Estimates for ideal, clean interfaces

| Compound | Theory | Work per unit area to separate the interface into two free surfaces [J m-2] |
|---|---|---|
| SrSi6N8(010)/rhombohedral Ga2O3(01-12) junction | ML-r²SCAN+rVV10 | 2.16 |
| Pnma BaCu2S2(100) on Pnma YF3(010) | ML-r²SCAN+rVV10 | 0.86 |